Estimates for ideal, clean interfaces

Task: estimate the estimated r2SCAN+rVV10 result for the fcc Cu (111)/cubic BaF₂ (110) interface (remark: this method failed a lab check: work of separation).
Answer: ideal work of separation (W_sep) 0.36 J/m2

Q: What does estimated r2SCAN+rVV10 give for the trigonal SiO₂ (10-11)/tetragonal Ba₂OTe (001) interface?
A: The ideal work of separation (W_sep) is 1.26 J/m2.